These calculated values have been blurred a little, so none is exact.

What does approximate HSE06 with spin–orbit coupling give for the Ec(Al0.5Ga0.5N) - Ec(Al0.125Ga0.875N) of the junction between Ga0.875Al0.125N and Ga0.5Al0.5N, strained to GaN (0001)? about 0.48 eV.
System: In0.5625Ga0.4375P/Al0.4375Ga0.5625As on GaAs(110); functional: approximate HSE06 with spin–orbit coupling; Ec(Al0.4375Ga0.5625As) - Ec(In0.5625Ga0.4375P): 0.4 eV.
Density functional theory with approximate HSE06 with spin–orbit coupling puts the Ec(GaAs0.5625Sb0.4375) - Ec(In0.125Al0.125Ga0.75As) for In0.125Al0.125Ga0.75As/GaAs0.5625Sb0.4375 on InP(001) at about -0.07 eV.
In this work, the Ec(In0.625Ga0.375As0.8125P0.1875) - Ec(InP) for the junction between InP and In0.625Ga0.375As0.8125P0.1875, strained to AlAs0.5Sb0.5 (001) at the approximate HSE06 with spin–orbit coupling level is about -0.36 eV.
The value we adopt for the approximate HSE06 with spin–orbit coupling Ec(GaAs0.1875Sb0.8125) - Ec(Al0.625Ga0.375As0.75Sb0.25) of the junction between Al0.625Ga0.375As0.75Sb0.25 and GaSb0.8125As0.1875, strained to InP (001) is about -0.23 eV.
The Ec(In0.375Ga0.625As) - Ec(In0.625Ga0.375As0.9375P0.0625) for In0.625Ga0.375As0.9375P0.0625/In0.375Ga0.625As on InP(001), according to approximate HSE06 with spin–orbit coupling, is about 0.1 eV.
For the junction between Ga0.5Al0.5P and Al0.8125In0.1875P, strained to GaP (001), the Ec(In0.1875Al0.8125P) - Ec(Al0.5Ga0.5P) expected from approximate HSE06 with spin–orbit coupling is -0.4 eV.
Q: What is the approximate HSE06 with spin–orbit coupling Ec(Si0.25Ge0.75) - Ec(Si0.03125Ge0.96875) for the junction between Ge0.96875Si0.03125 and Ge0.75Si0.25, strained to Si0.25Ge0.75 (001)? A: 0.15 eV.
In the case of the junction between Al0.1875In0.8125P and In0.1875Al0.6875Ga0.125As, strained to InP (001), the Ec(In0.1875Al0.6875Ga0.125As) - Ec(In0.8125Al0.1875P) from approximate HSE06 with spin–orbit coupling is about 0.36 eV.
We report the approximate HSE06 with spin–orbit coupling Ec(GaAs) - Ec(Al0.1875Ga0.8125As0.9375Sb0.0625) for the junction between Al0.1875Ga0.8125As0.9375Sb0.0625 and GaAs, strained to GaAs (110) as 0.14 eV.
The short answer is that the approximate HSE06 with spin–orbit coupling Ec(Al0.4375Ga0.5625P) - Ec(GaAs0.0625P0.8125Sb0.125) for the junction between GaAs0.0625P0.8125Sb0.125 and Ga0.5625Al0.4375P, strained to In0.0625Ga0.9375P (001) is about -0.16 eV.
